Estimated by a model fitted to DFT

Within ML-predicted HSE06, a Li–Be defect pair ($\mathrm{Li_{i}}$–$\mathrm{Be_{C}}$) in cubic diamond (C) (remark: shallow levels aren't counted) is found to have a transition level below conduction band (+1/0) of 4.93 eV. Within ML-estimated HSE06, a vacancy–Hf defect pair (VO–HfBe) in wurtzite BeO (remark: shallow levels aren't counted) is found to have a transition level below conduction band (-2/-3) of 0.62 eV. Within ML-predicted HSE06, a Zn–P defect pair (ZnGa–PGa) in monoclinic Ga$_2$O$_3$ (remark: shallow levels aren't counted) is found to have a transition level below conduction band (+1/-1) of 0.08 eV. A Ga–Br defect pair (GaSb–BrSb) in zinc-blende GaSb [F$\bar{4}$3m, No. 216] was studied in estimated HSE06 (remark: shallow levels aren't counted), where its transition level below conduction band (0/-2) equals 0.04 eV. Within surrogate HSE06, a La–As defect pair (LaSi–AsN) in β-Si$_3$N$_4$ (remark: shallow levels aren't counted) is found to have a transition level below conduction band (+4/+3) of 5.76 eV. Within ML-HSE06, Lu on Al's site next to interstitial F in θ-Al2O3 [C2/m] (remark: shallow levels aren't counted) is found to have a transition level below conduction band (0/-1) of 5.09 eV. A Cu–Ti defect pair ($\mathrm{Cu_{i}}$–$\mathrm{Ti_{Hf}}$) in monoclinic HfO$_2$ was studied in estimated HSE06 (remark: shallow levels aren't counted), where its transition level below conduction band (+3/+2) equals 4.98 eV. Within estimated HSE06, a N–Lu defect pair ($\mathrm{N_{i}}$–$\mathrm{Lu_{Ga}}$) in wurtzite GaN [P6$_3$mc, No. 186] (remark: shallow levels aren't counted) is found to have a transition level below conduction band (+3/+2) of 3.16 eV. A Mn–Li defect pair ($\mathrm{Mn_{i}}$–$\mathrm{Li_{Hf}}$) in ordered Hf$_{0.5}$Zr$_{0.5}$O$_2$ [Pc, No. 7] (chemically ordered alloy) was studied in surrogate HSE06 (remark: shallow levels aren't counted), where its transition level below conduction band (0/-1) equals 2.65 eV. A Cu–Be defect pair ($\mathrm{Cu_{i}}$–$\mathrm{Be_{i}}$) in bixbyite In$_2$O$_3$ [Ia$\bar{3}$, No. 206] was studied in surrogate HSE06 (remark: shallow levels aren't counted), where its transition level below conduction band (+3/+1) equals 0.19 eV. Sc on Al's site next to W on Al's site in wurtzite AlN [P63mc] was studied in surrogate HSE06 (remark: shallow levels aren't counted), where its transition level below conduction band (-1/-2) equals 0.23 eV. Within ML-estimated HSE06, a Li–Ti defect pair ($\mathrm{Li_{i}}$–$\mathrm{Ti_{B}}$) in zinc-blende BN (remark: shallow levels aren't counted) is found to have a transition level below conduction band (+2/+1) of 3.02 eV. A F–As defect pair (FO–AsLa) in hexagonal La$_2$O$_3$ was studied in surrogate HSE06 (remark: shallow levels aren't counted), where its transition level below conduction band (-1/-3) equals 1.03 eV. Within ML-HSE06, a Hf–Ga defect pair (HfSi–GaSi) in sinoite (Si$_2$N$_2$O) (remark: shallow levels aren't counted) is found to have a transition level below conduction band (+1/0) of 6.53 eV. A F–Cl defect pair (FC–ClC) in zinc-blende SiC was studied in ML-estimated HSE06 (remark: shallow levels aren't counted), where its transition level below conduction band (+2/+1) equals 0.21 eV. Within surrogate HSE06, a Sc–In defect pair (ScSi–InSi) in diamond cubic Si [Fd$\bar{3}$m, No. 227] (remark: shallow levels aren't counted) is found to have a transition level below conduction band (+1/0) of 0.97 eV. Within ML-estimated HSE06, In on Ti's site next to Y on Ti's site in anatase TiO2 [I41/amd] (remark: shallow levels aren't counted) is found to have a transition level below conduction band (0/-2) of 2.5 eV. A Ni–Ga defect pair (NiZr–GaZr) in monoclinic ZrO$_2$ [P2$_1$/c, No. 14] was studied in estimated HSE06 (remark: shallow levels aren't counted), where its transition level below conduction band (0/-1) equals 4.03 eV. Within ML-HSE06, an Y–Sc defect pair (YMg–ScMg) in B1 MgO (remark: shallow levels aren't counted) is found to have a transition level below conduction band (+1/0) of 0.52 eV. Within surrogate HSE06, a P–Ga defect pair (PMo–GaMo) in molybdenite (MoS$_2$) [P6$_3$/mmc, No. 194] (remark: shallow levels aren't counted) is found to have a transition level below conduction band (0/-1) of 1.15 eV. A Cu–Na defect pair ($\mathrm{Cu_{i}}$–$\mathrm{Na_{Hf}}$) in HfSiO$_4$ [I4$_1$/amd, No. 141] was studied in ML-predicted HSE06 (remark: shallow levels aren't counted), where its transition level below conduction band (+2/+1) equals 6.78 eV. A Be–Cl defect pair ($\mathrm{Be_{i}}$–$\mathrm{Cl_{Se}}$) in 2H-WSe$_2$ was studied in ML-estimated HSE06 (remark: shallow levels aren't counted), where its transition level below conduction band (+1/0) equals 0.25 eV.